Properties predicted by machine learning for real and hypothetical materials:

We ran ML-r2SCAN+rVV10 on Mg3H19C21N29 in P4/m, no. 83 and found that its bulk modulus −V(∂P/∂V) is 21 GPa.
When Tb3SmCu2Ni4Sn6 in Cmmm, no. 65 is calculated with ML-DFT-r2SCAN, the bulk modulus −V(∂P/∂V) is 99 GPa.
We ran ML-DFT-r2SCAN on Si3Pd2FSn3 in P-62m and found that its bulk modulus −V(∂P/∂V) is 83 GPa.
We ran ML-DFT-r2SCAN on Sr2Si5N8 in I4/mcm and found that its bulk modulus −V(∂P/∂V) is 164 GPa.